Formula; Space group; System; Functional; Result
CaCu2GeSe4; I-42m; (110) surface; ML-r2SCAN; E_surf 0.4 J/m2
HfMoO4; P1; -; ML-r2SCAN+U; CBM effective mass 3 m_0